ML-DFT-r2SCAN gives tetragonal CaFeZn₂Al (P4/mmm, No. 123) a bare plasma frequency ω_pl of 3.04 eV.
ML-DFT-r2SCAN gives Zn4Ag3Ga (Pnnm) a bare plasma frequency ω_pl of 7.32 eV.
ML-r2SCAN+rVV10 predicts that cubic Ca₂AgSb (Fm3̄m, No. 225) has a bare plasma frequency ω_pl of 1.40 eV.
ML-DFT-r2SCAN predicts that Ta8InC4 (C2/m) has a bare plasma frequency ω_pl of 2.91 eV.
ML-DFT-r2SCAN predicts that hexagonal Y₄Sc₃Mg (P6₃/mmc, No. 194) has a bare plasma frequency ω_pl of 1.78 eV.
ML-DFT-r2SCAN gives hexagonal LaSc₃Si₂ (P6/mmm, No. 191) a bare plasma frequency ω_pl of 2.67 eV.
ML-r2SCAN+rVV10 predicts that triclinic Y₆Bi₃TeSe₂ (P1, No. 1) has a bare plasma frequency ω_pl of 3.11 eV.
ML-DFT-r2SCAN gives monoclinic Ca₃MgCu₃ (P2₁/m, No. 11) a bare plasma frequency ω_pl of 3.62 eV.
ML-DFT-r2SCAN predicts that orthorhombic Pd₃InSn₂ (Cmcm, No. 63) has a bare plasma frequency ω_pl of 5.92 eV.
ML-DFT-r2SCAN gives Sc2V4Zn3N3 (R3m) a bare plasma frequency ω_pl of 1.79 eV.
ML-DFT-r2SCAN predicts that orthorhombic MnFeB (Fmmm, No. 69) has a bare plasma frequency ω_pl of 2.95 eV.
ML-DFT-r2SCAN predicts that tetragonal VFe₃Ag₂ (P4/mmm, No. 123) has a bare plasma frequency ω_pl of 4.28 eV.